Surrogate-model predictions

CuZn(110) on YPO4(100) (zircon structure); estimated r2SCAN+rVV10 (remark: this method failed a lab check: a work of adhesion's change between two substrates); interfacial work of separation 0.63 J m-2
Ga(111) [Cmce]/Na(110) [Im-3m] junction; estimated r2SCAN+rVV10; interfacial work of separation 1.26 J m-2
K(110)/Ga-terminated Ti<sub>2</sub>GaC(0001); estimated r2SCAN+rVV10 (remark: this method has passed no lab check, and failed one on pairs that react); interfacial work of separation 0.89 J m-2
Ir(100) [Fm-3m]/NbAs(103) [I4<sub>1</sub>md] junction; estimated r2SCAN+rVV10; interfacial work of separation 3.87 J m-2
Ti<sub>3</sub>Al(20-21) [P6<sub>3</sub>/mmc]/NbAs<sub>2</sub>(10-1) [C2/m] junction; estimated r2SCAN+rVV10; interfacial work of separation 3.49 J m-2
RuB<sub>2</sub>(100) [Pmmn]/Ta<sub>2</sub>Ni(101) [I4/mcm] junction; estimated r2SCAN+rVV10; interfacial work of separation 4.9 J m-2
Na(110) [Im-3m]/BaTiO<sub>3</sub>(110) [P4mm] junction; estimated r2SCAN+rVV10 (remark: this method failed a lab check: work of separation); interfacial work of separation 1.01 J m-2
CaAg(010) [Cmcm]/CaAgP(10-10) [P-62m] junction; estimated r2SCAN+rVV10 (remark: this method failed a lab check: work of separation); interfacial work of separation 1.68 J m-2